# Machine-learning estimates for materials that may not exist

We ran ML-r2SCAN meta-GGA on Ru3W on amorphous HfSiO4 with 7 O/nm² between them (remark: a learned potential made the glass; this method failed a lab check) and found that its effective work function is 5.5 eV.
We ran ML-r2SCAN meta-GGA on the amorphous HfO2–crystalline Zr3MoC4 interface (remark: a learned potential made the glass; this method failed a lab check) and found that its effective work function is 4.2 eV.